Estimated by a model fitted to DFT

monoclinic HfO2 (P21/c), Cd-on-Hf substitution as a nearest neighbour of Ta occupying one Hf site
functional: estimated HSE06
energy gain upon Cd_Hf(-1) + Ta_Hf(+1) → Cd_Hf–Ta_Hf(0): 0.41 eV

4H-SiC (P63mc), Al_Si substitutional defect in the first coordination shell of Al at a site normally held by Si
functional: ML-HSE06
remark: shallow levels aren't counted
0/-1 level relative to the VBM: 0.25 eV

CuAu-I ordered InGaAs2 (P-4m2), Be on the Ga site beside Ba substituting for In, an ordered alloy
functional: ML-predicted HSE06
remark: shallow levels aren't counted
transition level above valence band (-1/-2): 0.5 eV

Si (Fd-3m), vacancy-mediated Be_Si (V_Si partner) with charge -1, diamond-cubic
functional: estimated HSE06
energy barrier for diffusion (excluding formation): 1.8 eV